# Properties predicted by machine learning for known or invented materials (not simulated directly)

When KH2Br3 (space group C2/c) is calculated with ML-r²SCAN, the bandgap (r2SCAN, SOC not included) is 5.10 eV.
We ran ML-r²SCAN on KGaH29C12N31 (space group P4/n) and found that its bandgap (r2SCAN, SOC not included) is 4.88 eV.
We ran ML-r²SCAN on In2AsPO6 (space group P1) and found that its bandgap (r2SCAN, SOC not included) is 2.62 eV.
When Ag2ZnRhF7 (space group C2) is calculated with ML-r²SCAN, the bandgap (r2SCAN, SOC not included) is 1.62 eV.
When NaMg2InS4 (space group I-42m) is calculated with ML-r²SCAN, the bandgap (r2SCAN, SOC not included) is 3.17 eV.
When PrH2Cl (space group R-3m) is calculated with ML-r²SCAN (remark: 4f levels left out), the bandgap (r2SCAN, SOC not included) is 2.36 eV.
When NaSnBiS3 (space group P21/m) is calculated with ML-r²SCAN, the bandgap (r2SCAN, SOC not included) is 1.30 eV.
When C8H5Br3FTaO (space group P-1) is calculated with ML-r²SCAN, the bandgap (r2SCAN, SOC not included) is 2.13 eV.
We ran ML-r²SCAN on KTl2Rh3F12 (space group R-3m) and found that its bandgap (r2SCAN, SOC not included) is 1.51 eV.
When Ba5Sb3F (space group P21/c) is calculated with ML-r²SCAN, the bandgap (r2SCAN, SOC not included) is 1.14 eV.
When Cs11Th3Mg3UTe12Se5 (space group P3m1) is calculated with ML-r²SCAN, the bandgap (r2SCAN, SOC not included) is 0.77 eV.
When Cs2PoCl6 (space group Fm-3m) is calculated with ML-r²SCAN, the bandgap (r2SCAN, SOC not included) is 3.42 eV.
We ran ML-r²SCAN on SrAl2I8 (space group C2/m) and found that its bandgap (r2SCAN, SOC not included) is 3.54 eV.
When MgSO3 (space group Pnma) is calculated with ML-r²SCAN, the bandgap (r2SCAN, SOC not included) is 5.37 eV.
When ordered Rb2MgCdTe1.5S1.5 (space group P-1) is calculated with ML-r²SCAN, the bandgap (r2SCAN, SOC not included) is 2.48 eV.
We ran ML-r²SCAN on Cs10K5Ba3H21 (space group Ama2) and found that its bandgap (r2SCAN, SOC not included) is 2.71 eV.